Every entry in this file is a machine-learned estimate of what the listed functional would return, not a calculated or measured result. Some random noise has been added.

If ML-predicted r2SCAN is used for the Pd interstitial at the Si(110) face beneath a layer of YGe (remark: an idealized interface), the resulting segregation energy (best interface site versus semiconductor bulk, negative values favour pile-up) is -2.5 eV.
We report the ML-predicted HSE06 pair binding energy (energy of the isolated neutral defects minus that of the neutral pair) for GeO2 (P42/mnm) with a single Sc interstitial sitting right next to Mn on the Ge sublattice as about 3.45 eV.
Our ML-predicted r2SCAN estimate of the bulk-to-interface segregation energy for the N interstitial at the Si(001) face beneath a layer of Os (remark: an idealized interface) is about -2.6 eV.
Turning to the VGe2/SiGe(110) interface with an extra Fe atom between lattice sites (remark: an idealized interface), the ML-predicted r2SCAN bulk-to-interface segregation energy amounts to about -2.6 eV.
Our ML-predicted r2SCAN estimate of the segregation energy per atom (most stable interface position minus a position inside the semiconductor) for the Cu interstitial at the interface of TiSi on SiGe(001) (remark: an idealized interface) is about -2.10 eV.
If ML-predicted HSE06 is used for BN (F-43m) with Li on the B sublattice sitting right next to the Al-on-B substitution, the resulting neutral binding energy (referenced to the two isolated neutral defects, positive if pairing is favoured) is 0.2 eV.
Within ML-predicted HSE06, the interstitial trapping energy for germanium containing S at an interstitial site attached to a dopant-vacancy complex of composition NV (remark: all defects neutral) comes to 3.71 eV.
We consider the defect in Ge made by adding an extra C atom between lattice sites to a vacancy with two N on neighbouring lattice sites, for which the ML-predicted HSE06 interstitial binding energy (relative to the existing neutral cluster and a distant neutral interstitial, positive if bound) is 3.0 eV.
If ML-predicted r2SCAN is used for a single Zn atom replacing Si at the interface of Mo2C on SiGe(001) (remark: an idealized interface), the resulting best-site segregation energy (interface minus semiconductor interior) is about -1.1 eV.
The entry for the Sn(100)/CuAl2-type Ni2B(101) junction incorporating 5.0e14 atoms/cm² of S (remark: not checked against measurements) records the ML-predicted r2SCAN work of adhesion (energy per area to part the interface into relaxed surfaces, leaving the impurity where the energy is lower) as 0.6 J/m2.
For the binding energy (energy released when two neutral defects form a neutral pair) of the nearest-neighbour configuration of one Cr atom adsorbed on the sheet and W occupying one Mo site in monolayer MoSe2, ML-predicted HSE06 yields 1.40 eV.
The short answer is that the ML-predicted r2SCAN segregation energy per atom (most stable interface position minus a position inside the semiconductor) for the Pt2Sn3 (relaxed from COD 1522860)/Si(001) heterointerface hosting substitutional Te (remark: an idealized interface) is about -2.0 eV.
Checked the ML-predicted HSE06 neutral-state binding energy for an extra vanadium atom between lattice sites paired with substitutional Sn on the Al site at nearest-neighbour distance in rhombohedral LaAlO3 and got about -0.2 eV.
Evaluating the defect-pair binding energy (all species neutral, positive for attraction) for GaAs (F-43m) with a vacancy on the As sublattice sitting right next to Cl at an interstitial site with ML-predicted HSE06 gives about 4.64 eV.
